Throughout this document, values are a machine-learned model's estimates of what the named functional would produce, not calculations or measurements. Some random noise has been added.

Applied to a cluster of four Sb substituted next to a vacancy in diamond cubic Si (Fd-3m) after capturing Co at an interstitial site (remark: all defects neutral), ML-HSE06 gives the interstitial trapping energy as 1.90 eV.
The predicted bulk-to-interface segregation energy for the Zn_i defect placed at the RhSi-on-Si (110) interface (remark: an idealized interface), using ML-r2SCAN, is about -2.19 eV.
For the association energy (energy cost of separating the pair) for neutral pair from neutral constituents for Cr at an interstitial site complexed with Zr at an interstitial site in elemental silicon (Si), the ML-HSE06 value is 1.3 eV.
Note on Sn on Si's site next to interstitial Au in zinc-blende SiGe (F-43m, an ordered alloy): E_bind (positive if bound) for neutral defects with ML-HSE06 is 0.1 eV.
Question: For a complex of a single In atom replacing W and substitutional P on the S site at nearest-neighbour separation in single-layer WS2, what is the pair stabilization energy (energy saved by combining two neutral defects into a neutral complex) in ML-HSE06? Answer: 0.88 eV.
In this work, the Eb (neutral defects, isolated defects minus complex) for the complex formed by a bromine-on-oxygen substitution and the vanadium interstitial in theta-Al2O3 at the ML-HSE06 level is -1.15 eV.
In the case of the F_i defect at the Si (001) face beneath a layer of amorphous Al2Mg2O5 (remark: an idealized interface; a learned potential made the glass), the segregation energy (minimum dopant energy over interface sites minus its energy within the semiconductor) from ML-r2SCAN is -2.3 eV.
Applied to B(Si)–Sc(Ge) in zinc-blende SiGe (modeled as an ordered alloy), ML-HSE06 gives the binding energy (neutral defects, isolated defects minus complex) as 0.9 eV.
The ML-r2SCAN functional places the work of separation for Nb (110) in contact with YB-ended YB2 (11-21) (aluminium diboride structure) across an interface containing 11.5 atoms of N per square nanometre (remark: not checked against measurements) at 2.5 J/m^2.
Checked the ML-r2SCAN interface segregation energy (referenced to the dopant inside the semiconductor, negative if the best interface site attracts it) for the S_Si substitutional defect at the plane of contact between TiPt3 and Si (110) (remark: an idealized interface) and got about -2.3 eV.
Modelling the antimony-chromium pair (Sb_O–Cr_i) in monoclinic gallium sesquioxide with ML-HSE06, one finds that the binding energy (positive if they attract) (between neutral defects) is 2.0 eV.
Density functional theory with ML-r2SCAN puts the segregation energy (final minus initial energy as the dopant leaves the semiconductor interior for the best interface site) for B occupying one Si site at the amorphous Ti0.8B0.2O1.63N0.18/SiGe (001) interface (remark: an idealized interface; a learned potential made the glass) at about 0.0 eV.
For a substitutional Bi impurity at the Si site adjacent to a substitutional Sc impurity at the Hf site (BiSi–ScHf) in HfSiO4 (I4_1/amd), ML-HSE06 gives the binding energy (positive if they attract) (between neutral defects) as 5.7 eV.
If ML-HSE06 is used for the complex formed by Cd incorporated on the Ga sublattice and Sc incorporated on the Ga sublattice in GaAs, the resulting complex binding energy for neutral pair from neutral constituents (isolated defects minus complex) is 0.4 eV.
The ML-r2SCAN best-site segregation energy for Li at an interstitial site at the NbNi3/Si (001) interface (remark: an idealized interface) is -0.8 eV.
According to ML-r2SCAN, the best-site segregation energy for a single Zn interstitial at the buried interface of Pb (fcc)-covered SiGe (110) (remark: an idealized interface) equals -2.4 eV.
As for Cu (001) on SnO2 (110) (rutile structure) with an amount of F equivalent to 0.38 ML trapped beneath the film (remark: this method failed a lab check: a work of adhesion's change between two substrates), the work of separation (relaxed, with the impurity staying on whichever surface gives the lower energy) with ML-r2SCAN+rVV10 comes out at about 1.9 J/m^2.
Note on a film of Ta (110) on HfO2 (110) (polar orthorhombic hafnia structure) with 4.1 atoms of B per square nanometre at the interface (remark: this method failed a lab check: a work of adhesion's change between two substrates): work of separation (relaxed, with the impurity staying on whichever surface gives the lower energy) with ML-r2SCAN+rVV10 is about 2.49 J/m^2.
